Surrogate-model predictions

We ran ML-predicted DFT-HSE06 on a lithium–silicon defect pair (Liᵢ–Siᵢ) in c-silicon (remark: shallow levels aren't counted) and found that its transition level above valence band (+3/+1) is 0.13 eV. We ran ML-estimated DFT-HSE06 on Mn migration by the vacancy mechanism in SiC [F-43m] (3C, on Si's site, paired with a vacancy of Si, charge +1) and found that its migration barrier is 6.56 eV. We ran ML-predicted DFT-HSE06 on a carbon–iron defect pair (C_O–Feᵢ) in polar orthorhombic hafnium oxide [#29] (remark: shallow levels aren't counted) and found that its transition level above valence band (-2/-4) is 5.74 eV. When N migration by the interstitial mechanism in Al2O3 [C2/m] (θ-phase, charge +1) is calculated with ML-predicted DFT-r2SCAN, the migration barrier is 1.54 eV. We ran estimated DFT-HSE06 on Re on Si's site next to Sr on Si's site in α-quartz SiO2 [P3221] and found that its binding energy (positive if they attract) (Re_Si(+1) + Sr_Si(-1) → Re_Si–Sr_Si(0)) is 2.47 eV. We ran ML-estimated DFT-HSE06 on Cl on O's site next to Mn on Zr's site in monoclinic ZrO2 [P21/c] (remark: shallow levels aren't counted) and found that its transition level above valence band (+4/+2) is 0.38 eV. We ran ML-estimated DFT-HSE06 on interstitial chromium (Crᵢ) diffusion in wurtzite gallium nitride [#186] (charge state +4) and found that its migration barrier is 1.82 eV. We ran surrogate DFT-r2SCAN on As migration by the vacancy mechanism in GaP [F-43m] (zinc-blende, on P's site, paired with a vacancy of P, charge -1) and found that its migration barrier is 2.76 eV. When an yttrium–chromium defect pair (Y_Ga–Crᵢ) in β-gallium oxide [#12] is calculated with estimated DFT-HSE06 (remark: shallow levels aren't counted), the transition level above valence band (+1/0) is 3.73 eV.